BaInSn (space group P63/mmc), (10-14) surface / an ML model of the study of adsorption in HSE06+D4 (starting from r2SCAN's structures) / E_ads(Cl) from HSE06+D4 -2.04 eV
Lu2Ag2Sn (space group P4/mbm), (201) surface / ML-RPBE / RPBE adsorption energy of H -0.55 eV
Cd4 Pt1 (space group Im-3m, cubic), (211) facet / ML-RPBE / RPBE adsorption energy of H -0.28 eV
La2Pd2In (space group P4/mbm), (201) surface / an ML model of the study of adsorption in HSE06 (starting from r2SCAN's structures) / E_ad of H using HSE06 -0.48 eV
ZrCo2N (space group C2/m), (001) surface / ML-r2SCAN / adsorption energy E_ads of H at the r2SCAN level -0.74 eV
As1 Cu1 Ge1 Ti1 (space group P4/nmm, tetragonal), (102) facet / ML-RPBE / RPBE adsorption energy of S -1.40 eV
ordered Ti3Nb3Sb1.2P0.8 (space group P-42m, tetragonal), (201) facet / ML-r2SCAN / adsorption energy E_ads of F at the r2SCAN level -2.81 eV
Ni3 Si1 Tm2 (space group P63/mmc, hexagonal), (0001) facet / an ML model of the study of adsorption in HSE06 (starting from r2SCAN's structures) / adsorption energy E_ads of CO calculated with the HSE06 hybrid functional -2.21 eV
Ag1 As2 In3 S2 (space group P-4m2, tetragonal), (001) facet / an ML model of the study of adsorption in HSE06+D4 (starting from r2SCAN+rVV10's structures) / E_ads(S) from HSE06+D4 1.22 eV
fcc Al, (111) facet / an ML model of the study of adsorption in HSE06+D4 (starting from r2SCAN's structures) / E_ads(Cl) from HSE06+D4 -1.38 eV
Cu3 Ir1 O6 Ti2 (space group C2/m, monoclinic), (13-1) facet / ML-RPBE / RPBE adsorption energy of CO -2.01 eV
O10 Pt3 Ti2 (space group Cmmm, orthorhombic), (111) facet / ML-RPBE / RPBE adsorption energy of N 1.36 eV
Al2 Ca1 Ge1 O6 (space group R-3c, rhombohedral), (10-11) facet / an ML model of the study of adsorption in HSE06+D4 (starting from r2SCAN's structures) / adsorption energy E_ads of NH3 calculated using HSE06 with the D4 dispersion correction -1.60 eV
C1 In1 Ti2 (space group P63/mmc, hexagonal), (0001) facet / ML-RPBE / RPBE adsorption energy of H -1.31 eV
ZnNi2 (space group Immm), (112) surface / ML-RPBE / RPBE adsorption energy of N 0.20 eV
Ca2 Sn9 Sr1 (space group P4/mmm, tetragonal), (210) facet / ML-RPBE / RPBE adsorption energy of O -0.18 eV
Ir5 Pb4 Pt1 Zn1 Zr1 (space group Imm2, orthorhombic), (100) facet / ML-BEEF-vdW, on RPBE's structures / OH adsorption energy (BEEF-vdW) -0.34 eV
B1 Be6 N4 (space group P3m1, trigonal), (10-10) facet / ML-RPBE / RPBE adsorption energy of H -0.53 eV
Au5 Cu2 Rh1 (space group P4/mmm, tetragonal), (001) facet / ML-RPBE / RPBE adsorption energy of H 0.22 eV
In1 Sb1 (space group Fm-3m, cubic), (100) facet / ML-RPBE / RPBE adsorption energy of OH 0.44 eV
C1 La1 Ni1 (space group P42/mmc, tetragonal), (102) facet / ML-RPBE / RPBE adsorption energy of N -0.96 eV
ordered Sr0.25Ca0.75Al2O4 (space group P-31m, trigonal), (0001) facet / an ML model of the study of adsorption in HSE06 (starting from r2SCAN's structures) / E_ad of F using HSE06 1.44 eV
Pd2 Y1 (space group I4/mmm, tetragonal), (110) facet / an ML model of the study of adsorption in HSE06 (starting from r2SCAN's structures) / E_ad of C using HSE06 3.15 eV
Be5 Nb1 Rh6 (space group Immm, orthorhombic), (103) facet / ML-RPBE / RPBE adsorption energy of CO -1.74 eV